CoFeMgGe₂ [I4̄m2]; ML-DFT (r2SCAN); G-modulus: 45.6 GPa
mercuric fluoride [Pa3̄]; ML-DFT (r2SCAN); G-modulus: 21.7 GPa
NaHf3N4 [P63/mmc]; ML-DFT (PBEsol); G-modulus: 99 GPa
Au₉RhAl₃Mn₂Y [Amm2]; ML-DFT (r2SCAN); G-modulus: 36.7 GPa
Li2HgPb [F-43m]; ML-r2SCAN+rVV10; G-modulus: 14.4 GPa
Mn3Ni2 [Pnma]; ML-DFT (r2SCAN); G-modulus: 68 GPa
Y₂LaSi₁₂B₃ [P2/m]; ML-DFT (r2SCAN); G-modulus: 75 GPa
Li2B2O4(OH)4 [P21/c]; ML-r2SCAN+rVV10; G-modulus: 26.0 GPa
Sr₅BaTe₆ [C2/m]; ML-r2SCAN+rVV10; G-modulus: 22.3 GPa
Pt₄Zn₂₀Ti₃Sc₂Y₂ [P2₁/m]; ML-DFT (r2SCAN); G-modulus: 54 GPa
MgAlGeH [P3m1]; ML-r2SCAN+rVV10; G-modulus: 38.5 GPa
Pt₆Ru₂Ni₃FeGa₁₂ [C2/m]; ML-DFT (r2SCAN); G-modulus: 59 GPa